Learned estimates of DFT results for known or invented materials.

Ge₀.₉₆₈₇₅Sn₀.₀₃₁₂₅–Zn₀.₁₂₅Cd₀.₈₇₅S heterointerface on a (110) GaAs substrate by ML-HSE06 + spin-orbit coupling (remark: this method failed a lab check) => valence-band edge of Ge₀.₉₆₈₇₅Sn₀.₀₃₁₂₅ above that of Zn₀.₁₂₅Cd₀.₈₇₅S 2.0 eV
In₀.₈₇₅Ga₀.₁₂₅As–Al₀.₇₅Ga₀.₂₅Sb heterointerface on a (110) InAs₀.₅₆₂₅Sb₀.₄₃₇₅ substrate by ML-HSE06 + spin-orbit coupling (remark: this method failed a lab check) => valence-band edge of In₀.₈₇₅Ga₀.₁₂₅As above that of Al₀.₇₅Ga₀.₂₅Sb -0.2 eV
In₀.₉₃₇₅Al₀.₀₆₂₅As–GaP₀.₁₂₅Sb₀.₈₇₅ heterointerface on a (110) InP substrate by ML-HSE06 + spin-orbit coupling (remark: this method failed a lab check) => valence-band edge of In₀.₉₃₇₅Al₀.₀₆₂₅As above that of GaP₀.₁₂₅Sb₀.₈₇₅ -0.6 eV
In₀.₅Al₀.₁₂₅Ga₀.₃₇₅As₀.₆₈₇₅P₀.₃₁₂₅–In₀.₇₅Al₀.₂₅P heterointerface on a (001) In₀.₁₂₅Al₀.₈₇₅As substrate by ML-HSE06 + spin-orbit coupling (remark: this method failed a lab check) => valence-band edge of In₀.₅Al₀.₁₂₅Ga₀.₃₇₅As₀.₆₈₇₅P₀.₃₁₂₅ above that of In₀.₇₅Al₀.₂₅P 0.4 eV
In₀.₄₃₇₅Al₀.₃₇₅Ga₀.₁₈₇₅As₀.₈₇₅Sb₀.₁₂₅–GaAs₀.₀₆₂₅Sb₀.₉₃₇₅ heterointerface on a (001) InP substrate by ML-HSE06 + spin-orbit coupling (remark: this method failed a lab check) => valence-band edge of In₀.₄₃₇₅Al₀.₃₇₅Ga₀.₁₈₇₅As₀.₈₇₅Sb₀.₁₂₅ above that of GaAs₀.₀₆₂₅Sb₀.₉₃₇₅ -0.8 eV
AlAs₀.₄₃₇₅Sb₀.₅₆₂₅–AlAs₀.₅Sb₀.₅ heterointerface on a (001) AlAs₀.₅Sb₀.₅ substrate by ML-HSE06 + spin-orbit coupling (remark: this method failed a lab check) => valence-band edge of AlAs₀.₄₃₇₅Sb₀.₅₆₂₅ above that of AlAs₀.₅Sb₀.₅ 0.1 eV
Zn₀.₃₇₅Cd₀.₆₂₅Se–Hg₀.₁₂₅Zn₀.₄₃₇₅Cd₀.₀₆₂₅Mg₀.₃₇₅Se heterointerface on a (001) AlAs₀.₃₇₅Sb₀.₆₂₅ substrate by ML-HSE06 + spin-orbit coupling (remark: this method failed a lab check) => valence-band edge of Zn₀.₃₇₅Cd₀.₆₂₅Se above that of Hg₀.₁₂₅Zn₀.₄₃₇₅Cd₀.₀₆₂₅Mg₀.₃₇₅Se 0.1 eV
Si₀.₃₇₅Ge₀.₆₂₅–Al₀.₇₅Ga₀.₂₅As heterointerface on a (001) GaAs substrate by ML-HSE06 + spin-orbit coupling (remark: this method failed a lab check) => valence-band edge of Si₀.₃₇₅Ge₀.₆₂₅ above that of Al₀.₇₅Ga₀.₂₅As 0.8 eV
AlAs₀.₂₅Sb₀.₇₅–In₀.₅Al₀.₅As₀.₅₆₂₅Sb₀.₄₃₇₅ heterointerface on a (001) GaSb substrate by ML-HSE06 + spin-orbit coupling (remark: this method failed a lab check) => valence-band edge of AlAs₀.₂₅Sb₀.₇₅ above that of In₀.₅Al₀.₅As₀.₅₆₂₅Sb₀.₄₃₇₅ 0.0 eV
Si₀.₀₉₃₇₅Ge₀.₉₀₆₂₅–GaAs heterointerface on a (001) AlAs substrate by ML-HSE06 + spin-orbit coupling (remark: this method failed a lab check) => valence-band edge of Si₀.₀₉₃₇₅Ge₀.₉₀₆₂₅ above that of GaAs 0.5 eV
CdS₀.₈₇₅Se₀.₁₂₅–Al₀.₅₆₂₅Ga₀.₄₃₇₅As heterointerface on a (001) GaAs substrate by ML-HSE06 + spin-orbit coupling (remark: this method failed a lab check) => valence-band edge of CdS₀.₈₇₅Se₀.₁₂₅ above that of Al₀.₅₆₂₅Ga₀.₄₃₇₅As -1.0 eV
GaAs₀.₀₆₂₅Sb₀.₉₃₇₅–In₀.₇₅Al₀.₂₅As heterointerface on a (001) InAs substrate by ML-HSE06 + spin-orbit coupling (remark: this method failed a lab check) => valence-band edge of GaAs₀.₀₆₂₅Sb₀.₉₃₇₅ above that of In₀.₇₅Al₀.₂₅As 0.6 eV